Estimates for ideal, clean interfaces

tetragonal TiAl(101)/cubic LaRh₂(110) by ML-estimated r2SCAN+rVV10 => interface separation energy 3.6 J/m^2
cubic BaSnO₃(100)/hexagonal CuScO₂(11-22) by ML-estimated r2SCAN+rVV10 => interface separation energy 2.2 J/m^2
rock-salt MgO(100)/cubic Rb₂O(100) by ML-estimated r2SCAN+rVV10 => interface separation energy 0.2 J/m^2
Fm-3m CeO2(110) on I-42m Cu2ZnGeS4(110) by ML-estimated r2SCAN+rVV10 => interface separation energy 0.8 J/m^2
cubic SrTe(100)/cubic BeS(100) by ML-estimated r2SCAN+rVV10 => interface separation energy 1.1 J/m^2
B2 TbMg(110)/rhombohedral TlBiTe₂(10-14) by ML-estimated r2SCAN+rVV10 (remark: this method failed a lab check: work of separation) => interface separation energy 1.7 J/m^2
I4/mcm KInTe2(110) on P63/mmc SrCuAs(10-12) by ML-estimated r2SCAN+rVV10 => interface separation energy 1 J/m^2
cubic ZnSe(110)/trigonal Pr₂O₂S(0001) by ML-estimated r2SCAN+rVV10 => interface separation energy 0.5 J/m^2